Task: estimate the ML-r²SCAN with hybrid band edges result for amorphous Hf0.8Sc0.2O1.9 on InGaAs2 (remark: a learned potential made the glass; this method failed a lab check).
Answer: electron barrier 2.88 eV

Q: What does ML-r²SCAN+rVV10 give for the Ag(001)/LaPO4(010) (monazite structure) interface (remark: this method failed a lab check)?
A: The work of separation is 0.51 J/m².

Task: estimate the ML-DFT-r2SCAN result for As at infinite dilution in face-centered tetragonal In.
Answer: heat of solution from its element 0.44 eV

Q: What does ML-r²SCAN+rVV10 give for BeSi7B55As7 (space group P1)?
A: The hole mass is 0.85 m_e.